Approximate values: calculated results with some random noise added.

The value we adopt for the approximate PBE0 binding energy for (Lu(Hf)-Sr(Hf))[3-] formed from Lu(Hf)[-] + Sr(Hf)[2-] (isolated defects minus complex) of the Lu(Hf)–Sr(Hf) center in m-HfO2 is -0.35 eV.
Applied to Si on Hf's site next to W on Hf's site in HfZrO4 (Pc, an ordered alloy), approximate HSE06 hybrid DFT gives the binding energy for (Si(Hf)-W(Hf))[3+] formed from Si(Hf)[+] + W(Hf)[2+] (isolated defects minus complex) as about 0.19 eV.
The approximate PBE0 binding energy for (B(Si)-H(i))[+] formed from B(Si)[0] + H(i)[+] (isolated defects minus complex) for the B(Si)–H(i) center in orthorhombic Si2N2O (Cmc21) is about 0.8 eV.
The approximate HSE06 hybrid DFT functional places the binding energy for n-type limit, EF = Ec (isolated defects minus complex) for the La(Hf)–S(O) center in monoclinic HfO2 (remark: a level of La_Hf–S_O may be missing) at about 0.38 eV.
For reference, the approximate HSE06 hybrid DFT binding energy for (Al(Zr)-Ta(Zr))[0] formed from Al(Zr)[-] + Ta(Zr)[+] (isolated defects minus complex) for the Al(Zr)–Ta(Zr) center in monoclinic ZrO2 is 0.4 eV.
With approximate PBE0, the binding energy for (Y(Hf)-Y(Zr))[+] formed from Y(Hf)[+] + Y(Zr)[0] (isolated defects minus complex) for the Y(Hf)–Y(Zr) center in monoclinic HfZrO4 (Pc, ordered alloy structure) (remark: the host may rearrange around Y_Hf–Y_Zr(+1); the host may rearrange around Y_Hf(+1)) is about 0.5 eV.
The approximate HSE06 hybrid DFT functional places the binding energy for EF = Ev + Eg/2 (isolated defects minus complex) for the Fe(Ga)–In(Ga) center in GaN at about -0.03 eV.
For the Li(Zn)–v(In) center in monoclinic InGaZnO4 (P2/m, ordered alloy structure) (remark: Li_Zn–v_In(+1) can rearrange into a lower defect; the host may rearrange around Li_Zn–v_In(+1); a lower state of Li_Zn–v_In(+1) may be missing; Li_Zn–v_In can rearrange into a lower defect; the host may rearrange around v_In(0)), the binding energy for (Li(Zn)-v(In))[+] formed from Li(Zn)[+] + v(In)[0] (isolated defects minus complex) at the approximate HSE06 hybrid DFT level of theory is about 0.85 eV.
Our approximate r2SCAN meta-GGA estimate of the binding energy for (Si(Hf)-Ti(Hf))[4-] formed from Si(Hf)[2-] + Ti(Hf)[2-] (isolated defects minus complex) for Si on Hf's site next to Ti on Hf's site in HfSiO4 (I41/amd) (remark: Si_Hf–Ti_Hf(-4) may not be converged) is about -0.4 eV.
Evaluating the binding energy for n-type limit, EF = Ec (isolated defects minus complex) for the N(O)–v(La) center in rhombohedral LaAlO3 (R-3c) with approximate HSE06 hybrid DFT gives about -0.3 eV.
We report the approximate r2SCAN meta-GGA binding energy for (v(O)-v(Si))[2-] formed from v(O)[2+] + v(Si)[4-] (isolated defects minus complex) for a vacancy of O next to a vacancy of Si in ZrSiO4 (I41/amd) (remark: v_O–v_Si can rearrange into a lower defect; v_Si can rearrange into a lower defect) as about 6.1 eV.
Evaluating the binding energy for (Si(Al)-Sr(La))[0] formed from Si(Al)[+] + Sr(La)[-] (isolated defects minus complex) for the Si(Al)–Sr(La) center in rhombohedral LaAlO3 with approximate r2SCAN meta-GGA gives about -0.1 eV.
The value we adopt for the approximate HSE06 hybrid DFT binding energy for (Sr(Hf)-Zr(Hf))[+] formed from Sr(Hf)[+] + Zr(Hf)[0] (isolated defects minus complex) of the Sr(Hf)–Zr(Hf) center in ferroelectric orthorhombic HfO2 (remark: the host may rearrange around Sr_Hf–Zr_Hf(+1); the host may rearrange around Sr_Hf(+1)) is 0.0 eV.
The short answer is that the approximate r2SCAN meta-GGA binding energy for (Ta(Hf)-O(i))[+] formed from Ta(Hf)[+] + O(i)[0] (isolated defects minus complex) for the Ta(Hf)–O(i) center in monoclinic HfZrO4 (Pc, ordered alloy structure) is about 0.08 eV.
